Estimates for ideal, clean interfaces

Within ML-predicted r2SCAN+rVV10, the Cu3Au(111)/BaWO4(101) interface (remark: this method failed a lab check: a work of adhesion's change between two substrates) is found to have a work of separation (WoS) of 0.52 J m-2. Fm-3m Ag(110) on I4/mcm BaTe2(100) was studied in ML-predicted r2SCAN+rVV10 (remark: this method failed a lab check: work of separation), where its work of interfacial separation equals 0.96 J m-2. a film of cubic TmAu(100) on rhombohedral Al2O3(0001) was studied in ML-predicted r2SCAN+rVV10 (remark: this method failed a lab check: work of separation), where its work of interfacial separation equals 2.25 J m-2. Within ML-predicted r2SCAN+rVV10, the Na(110)/NbB(010) interface (remark: this method has passed no lab check, and failed one on pairs that react) is found to have a work of separation (WoS) of 1.25 J m-2. a film of rhombohedral Y2C(0001) on orthorhombic PdGe(111) was studied in ML-predicted r2SCAN+rVV10, where its work of interfacial separation equals 2.93 J m-2. a film of trigonal Tm2O2S(0001) on tetragonal Ca2ZnN2(110) was studied in ML-predicted r2SCAN+rVV10, where its work of interfacial separation equals 0.86 J m-2. Within ML-predicted r2SCAN+rVV10, a film of orthorhombic YGe3(010) on hexagonal La(0001) is found to have a work of interfacial separation of 2.97 J m-2. Within ML-predicted r2SCAN+rVV10, the La(001)/TiN(001) interface (remark: this method has passed no lab check, and failed one on pairs that react) is found to have a work of separation (WoS) of 1.56 J m-2. P-4m2 HgCdTe2(112) [zincblende (110)] on I41/amd HfSiO4(101) was studied in ML-predicted r2SCAN+rVV10, where its work of interfacial separation equals 0.51 J m-2. Within ML-predicted r2SCAN+rVV10, a film of monoclinic Pt3Si(11-1) on hexagonal YB2(10-11) is found to have a work of interfacial separation of 3.51 J m-2. a film of hexagonal Ti2AlC(0001) on cubic Ge(111) was studied in ML-predicted r2SCAN+rVV10 (remark: this method failed a lab check: work of separation), where its work of interfacial separation equals 3.41 J m-2. Within ML-predicted r2SCAN+rVV10, a film of orthorhombic Y3Ge5(001) on tetragonal AgLaOS(102) (remark: this method failed a lab check: work of separation) is found to have a work of interfacial separation of 1.28 J m-2. P63/mcm Zr5Ge3(0001) on P63/mcm Zr5Si3(0001) was studied in ML-predicted r2SCAN+rVV10, where its work of interfacial separation equals 4.17 J m-2. Within ML-predicted r2SCAN+rVV10, a film of orthorhombic ZrPtGe(100) on cubic KBr(110) (remark: this method failed a lab check: work of separation) is found to have a work of interfacial separation of 0.71 J m-2. Within ML-predicted r2SCAN+rVV10, a film of cubic ScAl3(111) on trigonal CaCd2As2(0001) (remark: this method failed a lab check: work of separation) is found to have a work of interfacial separation of 1.13 J m-2. a film of body-centered cubic Nb(110) on tetragonal Nb3Si2(110) was studied in ML-predicted r2SCAN+rVV10, where its work of interfacial separation equals 4.4 J m-2.